Lu₅In₂S (space group Pnma, orthorhombic) by ML-r²SCAN -> formation energy -0.84 eV per atom